Neural-network predictions for possibly hypothetical materials (not calculations):

| Crystal | Theory | Remark | Result |
|---|---|---|---|
| CdSe–CdTe heterointerface on a (001) CdTe substrate | ML-HSE06+SOC | this method failed a lab check | conduction band offset Ec(CdTe) − Ec(CdSe) 0.65 eV |
| MgSe0.25Te0.75/Zn0.4375Cd0.5625Se on CdSe0.5Te0.5(001) | ML-HSE06+SOC | this method failed a lab check | conduction band offset Ec(Zn0.4375Cd0.5625Se) − Ec(MgSe0.25Te0.75) -1.38 eV |